Estimated by a model fitted to DFT

film of cubic Ag (110) on tetragonal Cu2HgSiTe4 (110) | ML-predicted r2SCAN+rVV10 (remark: this method failed a lab check: work of separation) | W_sep 1.24 J m⁻²
Co (0001) on C (001) (diamond structure) | ML-predicted r2SCAN+rVV10 (remark: this method failed its lab check) | W_sep 3.61 J m⁻²
film of orthorhombic CoB (001) on cubic Ag (111) | ML-predicted r2SCAN+rVV10 | W_sep 2.55 J m⁻²
film of hexagonal NiAs (10-10) on cubic Ag3PO4 (110) | ML-predicted r2SCAN+rVV10 (remark: this method failed a lab check: work of separation) | W_sep 1.15 J m⁻²